Estimated by a model fitted to DFT

- C2/m In2Si2O7(010) on Fm-3m KBr(110): estimated r²SCAN+rVV10 work of separation W_sep 1.12 J/m²